Estimates, from a fitted model

Room-temperature ML-estimated band gap of Au₀.₀₂Cu₀.₉₈Cl: 3.48 eV
Room-temperature ML-estimated volume per atom of Fe₂CuSi₀.₀₅Ge₁.₉₅: 13.38 Å³
Room-temperature ML-estimated indentation hardness of Ti₀.₁Ta₀.₉C: 34 GPa
Room-temperature ML-estimated highest zone-center phonon frequency of SmTaCr₃Cd₃O₁₆: 912 cm-1
Room-temperature ML-estimated band gap of GdLa0.05Ti0.95O3: 0.64 eV
Room-temperature ML-estimated volume per atom of TcPd: 13.98 Å³
Room-temperature ML-estimated incompressibility of RbWO₄: 46.1 GPa
Room-temperature ML-estimated Debye temperature of Hg₃Cu₂Sn₄: 180 K
Room-temperature ML-estimated band gap of Li₈SiSe₆: 3.98 eV
Room-temperature ML-estimated band gap of La₃InSe₆: 1.13 eV
Room-temperature ML-estimated refractive index of K₄Ti₂AsO₄F₉: 1.5
Room-temperature ML-estimated band gap of La₁.₅Bi₀.₅S₃: 1.63 eV
Room-temperature ML-estimated heat of formation of Dy2H2O4 (P21/c): -2.94 eV/atom
Room-temperature ML-estimated band gap of Ca₂TiWO₆: 0.80 eV
Room-temperature ML-estimated total thermal conductivity of Cu₃BiO₄: 1.98 W m⁻¹ K⁻¹
Room-temperature ML-estimated band gap of Ag₂Se₄SiZn: 2.42 eV